1. KRb11Rh6F36 in R3, no. 146: ML-r²SCAN bulk elastic modulus 23.5 GPa
2. Cd(0001) deposited on KMgF3(110): ML-r²SCAN+rVV10 (remark: this method failed a lab check) work of separation 0.36 J m⁻²
3. C11H12N4O7S in P1, no. 1: ML-r²SCAN+rVV10 modulus of rigidity (G) 6.8 GPa
4. Fe2Ni6Sn2O13 in P1, no. 1: ML-r²SCAN+U bulk elastic modulus 189 GPa
5. La4Tc6O19 in P4/mmm: ML-HSE06 predicted band gap 0.67 eV
6. YAM (Y4Al2O9), F substitutional on O (F(O)), in the growth that favours it most: ML-r²SCAN with HSE06 band edges (remark: further charges may be stable) defect formation energy E^f for a mid-gap Fermi level -1.17 eV
7. ZnAl2SiN4(101) surface in I-42m, no. 121, from the bulk band edges: ML-r²SCAN IP 6.17 eV
8. Ca9Y2Ga14Si7Ag4 in C2/m, no. 12: ML-r²SCAN plasma frequency 2.69 eV
9. CaPt4Zn6 in P-6m2, (20-21) surface: ML-RPBE RPBE-calculated adsorption energy E_ads for OH -0.73 eV
10. InGaTe in R-3m, no. 166, neutral missing Te atom (V(Te)), Te-rich: ML-r²SCAN+rVV10 E_f 2.25 eV
11. BaB2O4 in C2/c, no. 15: ML-r²SCAN+rVV10 CBM effective mass 0.59 m₀
12. Rh2Be2Zn(001) surface in I4/mmm, no. 139: an ML model of the study of adsorption in HSE06 (starting from r²SCAN's structures) adsorption energy E_ads of H at the HSE06 level -0.38 eV
13. Si(20-21) surface in P63/mmc, no. 194: ML-r²SCAN surface formation energy 1.56 J m⁻²
14. amorphous silicon calcium oxynitride (Si0.94Ca0.06O1.225N0.476): ML-r²SCAN with HSE06's shift (remark: a learned potential made the glass; this method failed a lab check) predicted optical band gap (Tauc) 5.53 eV
15. Zr(0001) on V2O5(001) (shcherbinaite structure): ML-r²SCAN+rVV10 with HSE06 band edges electron barrier height 0.44 eV
16. Ca3ZrSi2O9 in P21/c, no. 14, erbium on the oxygen site: ML-HSE06 (remark: further charges may be stable; 4f levels left out) (0/1-) level relative to the valence band maximum 5.34 eV